Rough figures, taken from calculations and perturbed at random

[approximate HSE06] zinc-blende indium(III) phosphide, nitrogen substituting for phosphorus complexed with silicon substituting for indium: binding energy (positive if they attract) (between neutral defects) = -0.16 eV